According to ML-HSE06+SOC, an aluminum arsenide/In0.0625Al0.9375P heterostructure, strained to Ge (110) (remark: this method failed a lab check) has a barrier height for holes going from AlAs to In0.0625Al0.9375P of 0.34 eV.

At the ML-r²SCAN+rVV10 level, two-layer YCl3 (remark: this method failed a lab check) shows an energy per unit area required to separate the layers of 0.149 J/m2.

According to ML-r²SCAN, the neutral V(O) defect in RbGdTi2O6 [Pmn21] (μ_O at the O-rich limit) has an E_form of 5.45 eV.

According to ML-r²SCAN, an amorphous SiO2/HfO2 gate stack with 10.9×10¹⁴ cations/cm² in its TmO_x dipole layer (remark: a learned potential made the glass; this method failed a lab check; the HfO2 is largely crystalline) has a V_th shift of -0.244 V.

According to ML-r²SCAN+rVV10 with HSE06 band edges, Pmn21 Ag3PSe4(010) on I4/mcm BaTe2(112) has a barrier height for holes going from Ag3PSe4 to BaTe2 of -0.83 eV.

According to ML-r²SCAN0, BaZn2(AsO4)2 [C2/c] (remark: without LO-TO splitting) has an ω_max(Γ) of 939 cm^-1.

At the ML-r²SCAN level, Fe-B-Zr-C metallic glass (13 at.% B, 12 at.% Zr and 6 at.% C, balance Fe) (remark: a learned potential made the glass) shows a formation energy per atom of 0.03 eV atom⁻¹.

According to ML-GGA-PBEsol, ZrTi3N [Pm-3m] has an electron-phonon resistivity at 300 K of 39.2 micro-ohm cm.

At the ML-r²SCAN level, BaCaAt2Br2 [P2/c] shows an average electron effective mass of 0.58 m_0.

According to ML-r²SCAN+rVV10, Mg3GaAs3 [Cm] has an estimated E_gap of 0.47 eV.

According to ML-HSE, Pb16AuZr15O48 [P1] has an ε_inf of 5.38.

According to ML-r²SCAN with HSE06 band edges, VNi3 on a Cd2SeTe(001) substrate (remark: this method failed a lab check) has an n-type Schottky barrier height of 0.08 eV.